Estimates, from a fitted model

# ML-estimated highest optical mode frequency [cm⁻¹]; ML-estimated enthalpy of formation [eV/atom]; ML-estimated fusion temperature [kelvins]; ML-estimated Debye temperature [K]; ML-estimated thermal conductivity [W/mK]
CoFe$_{2}$S$_{4}$ (#227) = 380 -0.55 1300 376 4.00
LiTiSN = 670 -1.51 1600 479 4.57
YRh3(BO3)4 = 1282 -2.19 1600 561 6.9
CsNaF3 = 392 -2.51 660 211 1.19
Rb$_{4}$CaI$_{6}$ (#167) = 141 -1.77 880 116 0.61
Cs$_{2}$KMnMg$_{6}$N$_{6}$ (#14) = 690 -0.67 1300 363 2.53
AlCuGe$_{2}$ (#122) = 311 -0.07 730 331 32.5
Sm$_{2}$MnNiS$_{6}$ = 357 -1.51 1400 298 1.34
Lu3Pb6As2Pt = 169 -0.60 1100 156 9.4
PW$_{3}$ = 419 -0.21 2300 313 11.6
Re$_{2}$Ag$_{5}$O$_{8}$ = 842 -0.95 890 155 1.17
KLuO$_{2}$ = 495 -3.08 2200 391 5.8
EuAlPt (#62) = 283 -1.00 1600 209 10.8
Ca2CoWS6 = 433 -1.28 1300 291 1.41
Cr$_{0.11}$Ir$_{0.89}$O$_{2}$ = 793 -0.98 1700 440 57
SiI$_{3}$C$_{5}$MoO$_{5}$ = 2026 -0.79 720 183 3.08
NaTiGe2O6 = 902 -2.36 1400 506 3.63
Ag3SeH = 871 -0.01 840 163 1.05
RhN2 = 954 0.20 1500 692 77
RbZnI$_{3}$ = 189 -1.16 650 112 0.447
Sr$_{3}$YMg$_{3}$OF$_{13}$ = 589 -4.05 1400 430 1.86
Sr$_{5}$Gd$_{8}$Mn$_{4}$O$_{21}$ = 668 -3.25 2100 371 1.87
LiK$_{8}$O$_{7}$N (#2) = 916 -1.43 840 281 1.12
SiSn0.4Pb3.6Br4O4 = 892 -1.51 890 156 0.488